TaB2(10-11) on a CaSe(100) substrate was studied in ML-r2SCAN+rVV10 with HSE06 band edges (remark: this method failed a lab check), where its barrier height ΦBn equals 1.02 eV. Cu(100) on a Cs2TeCl6(100) substrate was studied in ML-r2SCAN+rVV10 with HSE06 band edges (remark: this method failed a lab check), where its barrier height ΦBn equals 1.01 eV. P63/mmc VP(10-10) on P4mm PbTiO3(100) was studied in ML-r2SCAN+rVV10 with HSE06 band edges (remark: this method failed a lab check), where its barrier height ΦBn equals 0.95 eV. Within ML-r2SCAN+rVV10 with HSE06 band edges, Pt2Si(101) on an AlN(10-10) substrate (remark: this method failed a lab check) is found to have a barrier height ΦBn of 3.24 eV. ZrNi3(10-11) on an AlSb(110) substrate was studied in ML-r2SCAN+rVV10 with HSE06 band edges (remark: this method failed a lab check), where its barrier height ΦBn equals 0.90 eV. Within ML-r2SCAN+rVV10 with HSE06 band edges, Ti3O(10-10) on a Bi2Al4O9(100) substrate (remark: this method failed a lab check) is found to have a barrier height ΦBn of 0.61 eV. Cu3Au(100) on a ZnSiN2(010) substrate was studied in ML-r2SCAN+rVV10 with HSE06 band edges (remark: this method failed a lab check), where its barrier height ΦBn equals 2.48 eV. Within ML-r2SCAN+rVV10 with HSE06 band edges, LaSb(100) on a Ge3N4(10-10) substrate (remark: this method failed a lab check) is found to have a barrier height ΦBn of 1.75 eV. NiAl(110) on a MgGeN2(010) substrate was studied in ML-r2SCAN+rVV10 with HSE06 band edges (remark: this method failed a lab check), where its barrier height ΦBn equals 1.75 eV. Within ML-r2SCAN+rVV10 with HSE06 band edges, Co2AlSi2(11-20) on a CaGa4O7(110) substrate (remark: this method failed a lab check) is found to have a barrier height ΦBn of 0.75 eV. Within ML-r2SCAN+rVV10 with HSE06 band edges, HfN(100) on a SrSi6N8(010) substrate (remark: this method failed a lab check) is found to have a barrier height ΦBn of 2.20 eV. Within ML-r2SCAN+rVV10 with HSE06 band edges, Pd(100) on a MgO(100) substrate, fit 2 (remark: this method failed a lab check) is found to have a barrier height ΦBn of 4.00 eV. Within ML-r2SCAN+rVV10 with HSE06 band edges, Fm-3m TiN(100) on I4/mmm Ba2HfS4(001) (remark: this method failed a lab check) is found to have a barrier height ΦBn of -0.51 eV. Within ML-r2SCAN+rVV10 with HSE06 band edges, Au(111) on a LiO(10-10) substrate (remark: this method failed a lab check) is found to have a barrier height ΦBn of 3.25 eV. Ag(111) on a LaSH(10-10) (P63/mmc) substrate, fit 3 was studied in ML-r2SCAN+rVV10 with HSE06 band edges (remark: this method failed a lab check), where its barrier height ΦBn equals 0.89 eV. Within ML-r2SCAN+rVV10 with HSE06 band edges, V2B3(010) on a ZrSiO4(100) substrate (remark: this method failed a lab check) is found to have a barrier height ΦBn of 1.67 eV. ZrTe3(001) on a MgSe(100) substrate was studied in ML-r2SCAN+rVV10 with HSE06 band edges (remark: this method failed a lab check), where its barrier height ΦBn equals 2.19 eV. Pd3B(010) on a CaSb2O6(10-12) substrate was studied in ML-r2SCAN+rVV10 with HSE06 band edges (remark: this method failed a lab check), where its barrier height ΦBn equals 1.08 eV. Within ML-r2SCAN+rVV10 with HSE06 band edges, Fm-3m Au(110) on C2/c SrGa4O7(100) (remark: this method failed a lab check) is found to have a barrier height ΦBn of 2.05 eV. Within ML-r2SCAN+rVV10 with HSE06 band edges, I41md NbP(001) on Imma MgB7(010) (remark: this method failed a lab check) is found to have a barrier height ΦBn of 1.01 eV. Within ML-r2SCAN+rVV10 with HSE06 band edges, ThN(100) on an AgGaTe2(101) substrate (remark: this method failed a lab check) is found to have a barrier height ΦBn of 0.37 eV. Within ML-r2SCAN+rVV10 with HSE06 band edges, HfRu(110) on a Se(10-10) substrate (remark: this method failed a lab check) is found to have a barrier height ΦBn of 1.11 eV. Within ML-r2SCAN+rVV10 with HSE06 band edges, Bi(01-12) on a Te2SO7(010) substrate (remark: this method failed a lab check) is found to have a barrier height ΦBn of 0.39 eV. Within ML-r2SCAN+rVV10 with HSE06 band edges, TiSi(001) on a Sb2PS2(20-1) (C2/m) substrate (remark: this method failed a lab check) is found to have a barrier height ΦBn of 0.35 eV. Pm-3m NdHg(100) on P-3m1 Rb2PtC2(10-10) was studied in ML-r2SCAN+rVV10 with HSE06 band edges (remark: this method failed a lab check; 4f levels left out), where its barrier height ΦBn equals 0.28 eV. Within ML-r2SCAN+rVV10 with HSE06 band edges, Ag(111) on an IrSb3(110) substrate (remark: this method failed a lab check) is found to have a barrier height ΦBn of 0.82 eV. Within ML-r2SCAN+rVV10 with HSE06 band edges, Ag(111) on a SrN2O6(100) substrate (remark: this method failed a lab check) is found to have a barrier height ΦBn of 0.63 eV. TaRu(101) on a rhombohedral GeTe(11-20) substrate was studied in ML-r2SCAN+rVV10 with HSE06 band edges (remark: this method failed a lab check), where its barrier height ΦBn equals 0.51 eV. Co2MnSi(110) on a Ba3Nb2O8(01-15) substrate was studied in ML-r2SCAN+rVV10 with HSE06 band edges (remark: this method failed a lab check), where its barrier height ΦBn equals 2.06 eV. Fe(100) on a zinc-blende BN(110) substrate was studied in ML-r2SCAN+rVV10 with HSE06 band edges (remark: this method failed a lab check), where its barrier height ΦBn equals 2.99 eV. Ni2Si(100) on a KZnF3(110) substrate was studied in ML-r2SCAN+rVV10 with HSE06 band edges (remark: this method failed a lab check), where its barrier height ΦBn equals 2.13 eV. Within ML-r2SCAN+rVV10 with HSE06 band edges, SrPd2(100) on a NaHF2(01-12) substrate (remark: this method failed a lab check) is found to have a barrier height ΦBn of 1.50 eV.